Machine-learning estimates, not calculations

* Ni2In3(0001)/HoTl(110): ML-predicted r2SCAN+rVV10 work per unit area to separate the interface into two free surfaces 2 J/m^2
* P63/mmc TaS2(0001) on P6/mmm LaCu2(10-11): ML-predicted r2SCAN+rVV10 work per unit area to separate the interface into two free surfaces 2.1 J/m^2
* Sc5Ge3(0001)/Pr(0001): ML-predicted r2SCAN+rVV10 work per unit area to separate the interface into two free surfaces 2.1 J/m^2
* Pt2Si(101)/VN(100): ML-predicted r2SCAN+rVV10 work per unit area to separate the interface into two free surfaces 1.7 J/m^2
* Pm-3m TmIn3(110) on Pm-3m VRh3(110): ML-predicted r2SCAN+rVV10 work per unit area to separate the interface into two free surfaces 3.9 J/m^2
* Pd3Sn(100)/Ba2MgWO6(100): ML-predicted r2SCAN+rVV10 (remark: this method failed a lab check: work of separation) work per unit area to separate the interface into two free surfaces 1.6 J/m^2
* monoclinic MoO2(10-1)/CaCN2(01-12): ML-predicted r2SCAN+rVV10 (remark: this method failed a lab check: work of separation) work per unit area to separate the interface into two free surfaces 0.8 J/m^2
* Cr(110) on BaO(001) (rock salt structure): ML-predicted r2SCAN+rVV10 (remark: this method failed a lab check: a work of adhesion's change between two substrates) reversible work per unit area to separate the interface into two free surfaces 1 J/m^2
* Sr(001) on Si3N4(10−10) (α-silicon nitride structure): ML-predicted r2SCAN+rVV10 (remark: this method failed its lab check) reversible work per unit area to separate the interface into two free surfaces 2 J/m^2
* Fd-3m LaRu2(111) on Fm-3m Al(110): ML-predicted r2SCAN+rVV10 work per unit area to separate the interface into two free surfaces 3.1 J/m^2
* Tc(10-10)/NiSi(001): ML-predicted r2SCAN+rVV10 work per unit area to separate the interface into two free surfaces 4.3 J/m^2
* Pm-3m LaPb3(100) on P42/mnm MgTa2O6(101): ML-predicted r2SCAN+rVV10 (remark: this method failed a lab check: work of separation) work per unit area to separate the interface into two free surfaces 1.1 J/m^2
* TiSi(001)/PtCoO2(0001): ML-predicted r2SCAN+rVV10 work per unit area to separate the interface into two free surfaces 5.8 J/m^2
* Pm-3m HoTl(110) on P42/mnm MgF2(110): ML-predicted r2SCAN+rVV10 (remark: this method failed a lab check: work of separation) work per unit area to separate the interface into two free surfaces 0.9 J/m^2
* P213 CoSi(100) on Fd-3m ZnRh2O4(100): ML-predicted r2SCAN+rVV10 (remark: this method failed a lab check: work of separation) work per unit area to separate the interface into two free surfaces 3 J/m^2
* Fm-3m SrF2(110) on Fddd Sc2Te3(001): ML-predicted r2SCAN+rVV10 work per unit area to separate the interface into two free surfaces 0.7 J/m^2
* P4/mmm MnGa(001) on Im-3m Ta(110): ML-predicted r2SCAN+rVV10 work per unit area to separate the interface into two free surfaces 4.7 J/m^2
* rhombohedral LaAlO3(11-20)/SrTiO3(110): ML-predicted r2SCAN+rVV10 work per unit area to separate the interface into two free surfaces 3.7 J/m^2
* hexagonal GaN(11-20)/CsPbCl3(110): ML-predicted r2SCAN+rVV10 work per unit area to separate the interface into two free surfaces 0.6 J/m^2
* Ta2Ni(110)/CaAgP(10-10): ML-predicted r2SCAN+rVV10 (remark: this method failed a lab check: work of separation) work per unit area to separate the interface into two free surfaces 3.1 J/m^2
* I4/mcm Pt3Ge(112) on P42/n Zr3Si(110): ML-predicted r2SCAN+rVV10 work per unit area to separate the interface into two free surfaces 5.1 J/m^2
* NbGa3(001)/ZnGeN2(100): ML-predicted r2SCAN+rVV10 (remark: this method failed a lab check: work of separation) work per unit area to separate the interface into two free surfaces 2.2 J/m^2
* PtS(101)/Ba2HfS4(001): ML-predicted r2SCAN+rVV10 work per unit area to separate the interface into two free surfaces 1 J/m^2
* YH2(111)/Li3P(0001): ML-predicted r2SCAN+rVV10 (remark: this method failed a lab check: work of separation) work per unit area to separate the interface into two free surfaces 0.9 J/m^2